Estimates, from a fitted model

# ML-estimated thermal conductivity k [W/mK]
Ce0.7La0.3O1.885 = 6.1
CePTe = 1.6
Mn3Ge2Te6 = 1.6
PdYS (F-43m) = 12
Bi2In4Cd2MnTe12 = 0.56
BaGa2SiSe6 = 0.65
lithium chlorate (P63) = 1.7
GaGeTe3 = 1.0